crystal & space group & case & functional & ionization potential (IP) [eV] \\
\hline
Co$_2$Sc$_3$Ac$_3$O$_{12}$(100) surface & Cmc2$_1$ & from the bulk band edges & ML-HSE06 hybrid DFT & 5.46 \\
Y$_4$N$_2$S$_3$(100) surface & Pnnm & from the bulk band edges & ML-r2SCAN meta-GGA & 4.89 \\
vanadyl phosphate(110) surface & C2/c & from the bulk band edges & ML-HSE06 hybrid DFT & 10.24 \\
MoHf$_2$O$_6$(010) surface & P$\bar{1}$ & from the bulk band edges & ML-r²SCAN+U & 6.57 \\